Estimates for ideal, clean interfaces

## Ru₇B₃(11-20) on Li₂AgSb(110)
estimated r²SCAN+rVV10 results
remark: this method failed a lab check: work of separation
work of separation: 2.68 J/m2

## Pmmn Cu3Al(100) on P4/mmm PdHg(111)
estimated r²SCAN+rVV10 results
work of separation: 2.62 J/m2

## ZrRh₃(110) on V₃Sb(110)
estimated r²SCAN+rVV10 results
work of separation: 6.19 J/m2

## AuSn₄(010) on ZrH₂(112)
estimated r²SCAN+rVV10 results
work of separation: 1.67 J/m2

## SrPd₂(111) on LaGa₂(0001)
estimated r²SCAN+rVV10 results
work of separation: 2.04 J/m2

## Fd-3m SrPd2(100) on Fm-3m SrF2(110)
estimated r²SCAN+rVV10 results
remark: this method failed a lab check: work of separation
work of separation: 0.78 J/m2

## Pd(111) on LaYO₃(110)
estimated r²SCAN+rVV10 results
remark: this method failed a lab check: work of separation
work of separation: 1.33 J/m2

## HfN(100) on KO(010)
estimated r²SCAN+rVV10 results
remark: this method failed a lab check: work of separation
work of separation: 0.89 J/m2

## TaSe₃(10-2) on cubic ZrO₂(110)
estimated r²SCAN+rVV10 results
remark: this method failed a lab check: work of separation
work of separation: 0.32 J/m2

## Ge₂Sb₂Te₅(0001) on CaGe₂O₅(10-1)
estimated r²SCAN+rVV10 results
work of separation: 0.43 J/m2

## Fm-3m NaCl(100) on P42/mnm GeO2(100)
estimated r²SCAN+rVV10 results
work of separation: 0.2 J/m2

## WC(11-20) on MgF₂(100)
estimated r²SCAN+rVV10 results
remark: this method failed a lab check: work of separation
work of separation: 0.56 J/m2

## SiO₂(100) [P4₁2₁2] on AlSb(110)
estimated r²SCAN+rVV10 results
work of separation: 1.76 J/m2

## TiB₂(10-11) on SiC(100) [F-43m]
estimated r²SCAN+rVV10 results
remark: this method failed a lab check: work of separation
work of separation: 5.13 J/m2

## Ce(111) on Sc₂O₃(110)
estimated r²SCAN+rVV10 results
remark: this method failed a lab check: a work of adhesion's change between two substrates
work of separation: 1.58 J/m2

## BaHBr(001) on BaTiF₆(10-10)
estimated r²SCAN+rVV10 results
work of separation: 0.26 J/m2